According to ML-r²SCAN+rVV10, Pb(111) on Cu2O(111) (cuprite structure) (remark: this method failed a lab check) has an effective work of adhesion min(W_sep, 2γ_metal) of 0.9 J m⁻².
At the ML-r²SCAN+rVV10 level, RuAl(110) on LiTaO3(10−10) (lithium niobate structure) (remark: this method failed a lab check) shows an effective work of adhesion min(W_sep, 2γ_metal) of 1.3 J m⁻².
At the ML-r²SCAN+rVV10 level, Ni (001) on top of W2B (101) (remark: this method failed a lab check) shows an effective work of adhesion min(W_sep, 2γ_metal) of 5 J m⁻².
According to ML-r²SCAN+rVV10, Sn (100) on top of La-terminated La2SiO5 (010) (remark: this method failed a lab check) has an effective work of adhesion min(W_sep, 2γ_metal) of 0.6 J m⁻².
At the ML-r²SCAN+rVV10 level, Pb (001) on top of YAlO3 (100) (remark: this method failed a lab check) shows an effective work of adhesion min(W_sep, 2γ_metal) of 0.5 J m⁻².
According to ML-r²SCAN+rVV10, Cd (0001) on top of BaWO4 (101) (remark: this method failed a lab check) has an effective work of adhesion min(W_sep, 2γ_metal) of 0.39 J m⁻².
At the ML-r²SCAN+rVV10 level, Al (111) on top of Ti-terminated Ti2AlC (0001) (remark: this method failed a lab check) shows an effective work of adhesion min(W_sep, 2γ_metal) of 2.0 J m⁻².
At the ML-r²SCAN+rVV10 level, Pd (111) on top of N-terminated Ta2N (11−21) (remark: this method failed a lab check) shows an effective work of adhesion min(W_sep, 2γ_metal) of 3.2 J m⁻².
According to ML-r²SCAN+rVV10, CoAl (110) on top of LiCl (110) (remark: this method failed a lab check) has an effective work of adhesion min(W_sep, 2γ_metal) of 0.5 J m⁻².
According to ML-r²SCAN+rVV10, Na (110) on top of Ti-terminated Ti2SC (0001) (remark: this method failed a lab check) has an effective work of adhesion min(W_sep, 2γ_metal) of 0.5 J m⁻².
According to ML-r²SCAN+rVV10, CuZn (110) on top of LiCl (110) (remark: this method failed a lab check) has an effective work of adhesion min(W_sep, 2γ_metal) of 0.40 J m⁻².
According to ML-r²SCAN+rVV10, Ag (111) on top of W-terminated W2B (001) (remark: this method failed a lab check) has an effective work of adhesion min(W_sep, 2γ_metal) of 2.5 J m⁻².